Formula; Symmetry; Method; Largest shear d [pC/N]
Li₂W₅S₁₂; I4̄m2; ML-r2SCAN+rVV10 and r2SCAN; 2.70
AgMgBTe3; Cm; ML-r2SCAN+rVV10 and r2SCAN; 8.5
Cu₂CdCS₄; I4̄2m; ML-r2SCAN; 7.8
SiSnPF; R3m; ML-r2SCAN; 17.5
Li₂BiSbS₄; Pmn2₁; ML-r2SCAN; 29.8
Ag8GeS6; Pna21; ML-r2SCAN+rVV10 and r2SCAN; 26.0
Li3LaAs2; P63mc; ML-r2SCAN+rVV10 and r2SCAN; 7.3
K2CaP4O12; I-4; ML-r2SCAN; 10.9
AgAlO₂; Pmn2₁; ML-r2SCAN+rVV10 and r2SCAN; 10.4
Na₃IrO₄; P4̄3m; ML-r2SCAN; 15.6
Cu2HgGeS4; Pmn21; ML-r2SCAN; 9.6
Mg₂PrNbO₆; R3; ML-r2SCAN; 17.1
MgAl₃As₃Te; Pc; ML-r2SCAN; 2.22
YAsS₄; I4̄; ML-r2SCAN+rVV10 and r2SCAN; 29.9
Nd₃Bi₅O₁₂; I4̄3m; ML-r2SCAN; 3.5
ZnBON; Pmc2₁; ML-r2SCAN; 5.6
BiPO₃Se; P1; ML-r2SCAN; 57
BaGa₄Te₇; Pmn2₁; ML-r2SCAN; 9.4
MgP₂; I4₁22; ML-r2SCAN; 1.41
Zn₃GaAlSe₆; R3; ML-r2SCAN; 2.95
Al8Te3S5; Pm; ML-r2SCAN+rVV10 and r2SCAN; 5.7
KPO₂N₂H₄; P4₃2₁2; ML-r2SCAN; 2.16
Be₄O₃S; P4̄m2; ML-r2SCAN; 1.80
PSe₂H; P2₁2₁2₁; ML-r2SCAN; 8.7
CdZnSe₂; Pmc2₁; ML-r2SCAN; 7.2
CdBeO₂; P4̄m2; ML-r2SCAN; 17.3
CaAlSnH; P3m1; ML-r2SCAN; 17.6
MgBeSe₂; Pna2₁; ML-r2SCAN; 5.6
BaZnOSe; P6₃mc; ML-r2SCAN+rVV10 and r2SCAN; 12.2
LiAlTeSe; Cc; ML-r2SCAN; 7.6
AgAlGeSe₄; I4̄; ML-r2SCAN+rVV10 and r2SCAN; 8.0
CaMnZr₂O₆; P4₂mc; ML-r2SCAN+U and HSE06; 10.0